Surrogate-model predictions

ML-predicted HSE06 gives the Cu_Hf-Fe_i pair in monoclinic HfO2 (remark: shallow levels aren't counted) a +3/+2 level relative to the VBM of 0.63 eV.
surrogate HSE06 gives a single W atom replacing Hf in the first coordination shell of C occupying one Hf site in Hf0.5Zr0.5O2 in hafnia's polar orthorhombic form, with Hf and Zr in alternate (001) planes (remark: shallow levels aren't counted) a location of ε(+3/+2) above the valence band edge of 0.62 eV.
estimated HSE06 gives Cu on La's site next to Na on La's site in rhombohedral LaAlO3 (remark: shallow levels aren't counted) a ε(-2/-3) above the valence band maximum of 1.33 eV.
ML-predicted HSE06 gives the C_i defect immediately neighbouring one F atom in place of a host O atom in hexagonal La2O3 (remark: shallow levels aren't counted) a (+1/-1) level measured from the valence band maximum of 3.38 eV.
ML-HSE06 gives phosphorus on the silicon site next to interstitial manganese in β-SiC (remark: shallow levels aren't counted) a transition level above valence band (+1/0) of 2.1 eV.
estimated HSE06 gives silver in place of one gallium atom paired with an extra, interstitial carbon atom in wurtzite GaN (space group P63mc) (remark: shallow levels aren't counted) a ε(+2/+1) − E_V of 0.15 eV.
surrogate HSE06 gives the Na_Zr-Y_Zr complex in monoclinic ZrO2 (remark: shallow levels aren't counted) an energy of the -1/-2 transition above the valence band top of 1.11 eV.
ML-hybrid DFT (HSE06) gives substitutional Nb on the Si site paired with a vanadium interstitial in β-silicon nitride (space group P63/m) (remark: shallow levels aren't counted) a (+3/+2) level relative to the valence band maximum of 1.29 eV.
ML-estimated HSE06 gives Cu on Y's site next to Ti on Y's site in cubic Y2O3 (space group Ia-3) (remark: shallow levels aren't counted) a thermodynamic charge transition level (0/-1) from the valence band of 2.38 eV.
estimated HSE06 predicts that a nearest-neighbor pair of a Na atom at an interstitial site and Ga replacing an As atom in ZB GaAs (remark: shallow levels aren't counted) has a thermodynamic charge transition level (0/-1) from the valence band of 0.4 eV.
surrogate HSE06 predicts that N on O's site next to interstitial K in crystalline InGaZnO4, with Ga and Zn ordered in rows (remark: shallow levels aren't counted) has a (+5/+1) level measured from the valence band maximum of 0.69 eV.
surrogate HSE06 predicts that the 1NN complex of Ag substituting for Sn with Li at a site normally held by Sn in litharge-type SnO (remark: shallow levels aren't counted) has a (0/-1) level measured from the valence band maximum of 0.37 eV.
surrogate HSE06 gives a complex of substitutional Na on the Ge sublattice and a H_i interstitial in quartz-type GeO2 (remark: shallow levels aren't counted) a transition level above valence band (-1/-2) of 2.69 eV.
ML-predicted HSE06 gives interstitial H beside Ni at a Ga site in monoclinic Ga2O3 (remark: shallow levels aren't counted) a +1/0 charge-state transition energy above the VBM of 0.9 eV.
ML-estimated HSE06 gives the Ca_Al-Mo_Al pair in wurtzite AlN (remark: shallow levels aren't counted) a ε(-1/-2) referenced to the valence band edge of 5.15 eV.
ML-HSE06 gives gallium substituting for nitrogen next to zirconium replacing a boron atom in cubic BN (remark: shallow levels aren't counted) a thermodynamic +1/0 level above the valence band of 2.45 eV.
ML-estimated HSE06 gives a nearest-neighbor pair of iron at a silicon site and substitutional carbon on the zirconium sublattice in ZrSiO4 (space group I41/amd) (remark: shallow levels aren't counted) an energy of the -1/-2 transition above the valence band top of 4.67 eV.
ML-estimated HSE06 predicts that the Cu_W-V_W pair in 2H-WS2 (remark: shallow levels aren't counted) has a -2/-3 thermodynamic level (from VBM) of 1.25 eV.
ML-HSE06 gives the first-neighbour pair formed by the Te vacancy and Y occupying one Cd site in zinc-blende CdTe (remark: shallow levels aren't counted) a (+3/+1) level measured from the valence band maximum of 0.68 eV.
ML-predicted HSE06 gives the nearest-neighbour configuration of the C_i defect and one Ni atom in an interstitial position in silicon (remark: shallow levels aren't counted) a ε(0/-1) referenced to the valence band edge of 0.98 eV.
surrogate HSE06 gives the Mo_Be-Li_i complex in wurtzite BeO (space group P63mc) (remark: shallow levels aren't counted) a -1/-2 thermodynamic level (from VBM) of 8.42 eV.
ML-HSE06 predicts that a complex of the Ti-on-In substitution and B on the In sublattice at nearest-neighbour separation in zinc-blende InP (remark: shallow levels aren't counted) has a thermodynamic charge transition level (+1/0) from the valence band of 1.01 eV.
surrogate HSE06 gives one Fe atom in place of a host Al atom as a nearest neighbour of Ti substituting for Al in α-Al2O3 (remark: shallow levels aren't counted) a transition level above valence band (-1/-2) of 6.75 eV.
estimated HSE06 gives N substituting for O next to S replacing an O atom in wurtzite ZnO (remark: shallow levels aren't counted) a transition level above valence band (+1/0) of 0.9 eV.
surrogate HSE06 predicts that C occupying one Ca site immediately neighbouring Y occupying one Ca site in fluorite CaF2 (remark: shallow levels aren't counted) has a transition level above valence band (+3/+1) of 4.79 eV.
ML-estimated HSE06 predicts that the 1NN complex of substitutional Li on the Ti site with Si occupying one Sr site in tetragonal SrTiO3 (space group I4/mcm) (remark: shallow levels aren't counted) has an energy of the -1/-3 transition above the valence band top of 3.19 eV.
ML-estimated HSE06 gives a complex of an Ag atom occupying a C site and Si substituting for C in diamond (remark: shallow levels aren't counted) a -2/-3 charge-state transition energy above the VBM of 5.22 eV.